compound & symmetry & system & functional & result \\
\hline
monoclinic CsNaOsO4 (cesium sodium osmium oxide) & Cc & - & ML-hybrid DFT (HSE06) & electronic permittivity 2.8 \\
monoclinic CuInW2O8 (copper indium tungsten oxide) & C2/c & oxygen vacancy (V_O) diffusion, ion charge: -2, path: the easiest & ML-HSE06 on a learned potential's paths & migration barrier 1.1 eV \\
monoclinic C4H12O3P2 & C2/c & - & ML-r2SCAN+rVV10 & hole mass 9 m_e \\
tetragonal NaLuB4C4 & I422 & - & ML-hybrid DFT (HSE06) & estimated band gap 0.9 eV \\
Ga4GeSb2Te & I-42m & (112) surface & ML-r2SCAN+rVV10 & surface energy 0.7 J/m2 \\
tetragonal Hf-Ti-Fe-Co compound Hf3Ti9Fe4Co8 & P4/mmm & - & ML-DFT (r2SCAN) & estimated band gap 0.0 eV \\
orthorhombic Tm-Mg compound TmMg7 & Cmcm & - & ML-DFT (r2SCAN) & bulk modulus 41 GPa \\
trigonal Na2Hf6Ga3N4 (sodium hafnium gallium nitride) & P3m1 & - & ML-r2SCAN+rVV10 & shear modulus 64 GPa \\